According to ML-DFT-r2SCAN, MnNi2CoN (P4/mmm) has a free-carrier plasma frequency of 3.43 eV. According to an ML model of a dielectric-dependent hybrid + spin-orbit coupling, SrHfO3/BaxSr1−xTiO3 (x = 0.5) on Ba0.5Sr0.5ZrO3(001) (remark: this method failed a lab check) has a VBO (SrHfO3 − Ba0.5Sr0.5TiO3) of -0.92 eV. According to ML-r2SCAN+rVV10, SrSeTe6 (C2/m) has a predicted energy gap of 0.00 eV. According to ML-DFT-r2SCAN, K18Ti4O17 (P-1) has an enthalpy of formation of -2.17 eV/atom. At the ML-r2SCAN+rVV10 with HSE06 band edges level, Fm-3m HfO2(111) with a P-3m1 SrMg2Bi2(0001) overlayer shows a VBO (SrMg2Bi2 − HfO2) of 4.84 eV. At the ML-DFT-HSE06 level, the (1 1 0) face of CdBeO2 (I-42d) (from the bulk band edges) shows a VBM depth below vacuum of 6.82 eV. At the ML-DFT-r2SCAN level, Zr3Ta8Ge2B8N3 (R3) shows a resistivity ρ at 300 K of 36.0 uOhm cm. At the ML model of the study of adsorption in HSE06+D4 (starting from r2SCAN's structures) level, the (1 0 0) face of rock-salt NiO shows an adsorption energy ΔE_F calculated with HSE06+D4 of 1.14 eV. According to ML-r2SCAN with HSE06 band edges, V on La's site in La2MoO6 (I41/acd) (in the growth that favours it most) (remark: further charges may be stable) has a defect formation energy at mid-gap of 1.33 eV. At the ML-DFT-r2SCAN level, YAu11 (I41/amd) shows a free-carrier plasma frequency of 4.79 eV. According to ML-r2SCAN with HSE06 band edges, Al on Cr's site in LiCrTiO4 (Imma) (remark: further charges may be stable) has an E(0/-) - E_VBM of 2.03 eV. According to ML-r2SCAN with HSE06 band edges, interstitial K in KSrVSe4 (P21/m) (remark: further charges may be stable) has an E(+/0) - E_VBM of 1.45 eV. According to ML-HSE06 + spin-orbit coupling, In0.4375Al0.5625As/AlP on GaAs(001) (remark: this method failed a lab check) has a CBO (AlP − In0.4375Al0.5625As) of -0.51 eV. According to ML-DFT-HSE06, TiW(PO4)3 (R3c) has an electronic dielectric constant of 3.37. According to ML-r2SCAN+rVV10 with HSE06 band edges, a gallium vacancy defect (VGa) in AgGa2PSe2 (I-4m2) (in the growth regime where the defect forms most readily) (remark: further charges may be stable) has a defect formation energy at mid-gap of 2.40 eV. According to ML-r2SCAN+rVV10 with HSE06 band edges, C2/c BiVO4(010) with a R-3m RbTbS2(10-14) overlayer (remark: 4f levels left out) has a VBO (RbTbS2 − BiVO4) of 1.67 eV. According to ML-r2SCAN+rVV10, a film of Fm-3m NdTe(100) on P21/m ZrTe3(001), lattice match 2 (remark: this method failed a lab check) has a work of separation of 1.05 J/m². According to an ML model of a dielectric-dependent hybrid + spin-orbit coupling, SrSnxGe1−xO3 (x = 0.75)/CaxPb1−xSnO3 (x = 0.5) on SrTiO3(001) (remark: this method failed a lab check) has a VBO (SrSn0.75Ge0.25O3 − Ca0.5Pb0.5SnO3) of -1.43 eV. At the ML-DFT-r2SCAN level, Ca13Zn9In4Se4S24 (P-43m) (remark: without LO-TO splitting) shows a highest optical phonon frequency at Γ of 340 cm-1. At the ML-r2SCAN on a learned potential's paths level, cadmium diffusion via vacancies in CaCdTe2O6 (C2/c) (ion charge: 2, path: the easiest) shows an activation energy for migration of 1.22 eV. According to ML-DFT-r2SCAN, La4ZnNi5Ge4 (P-42m) has a bulk modulus B of 91 GPa. According to ML-r2SCAN+rVV10 with HSE06 band edges, 4H SiC(10-10) with a P2/c InNbO4(010) overlayer has a VBO (InNbO4 − SiC) of -2.53 eV. At the ML-r2SCAN+rVV10 level, amorphous Ba45Nb30Ta25 oxide (remark: a learned potential made the glass) shows a Young's modulus of 51.0 GPa. According to ML-HSE06 + spin-orbit coupling, GaAs0.5Sb0.5/GaAs0.75Sb0.25 on AlAs0.125Sb0.875(001) (remark: this method failed a lab check) has a VBO (GaAs0.5Sb0.5 − GaAs0.75Sb0.25) of 0.01 eV.